Estimated by a model fitted to DFT

monoclinic HfO2 (P21/c), S on O's site next to interstitial K
functional: estimated hybrid DFT (HSE06)
binding energy of the complex for neutral defects (positive means attraction): 0.38 eV